Formula, Method, Wad (unrelaxed) [J/m2]
Ni(111)/single-layer SnO contact, ML-r²SCAN+rVV10, 1.76
Mo(111)/single-layer InSe contact, ML-r²SCAN+rVV10, 4.24
monolayer GaTe on NiSi2(110), ML-r²SCAN+rVV10, 0.34
Ti(11-20)/single-layer GaTe contact, ML-r²SCAN+rVV10, 4.62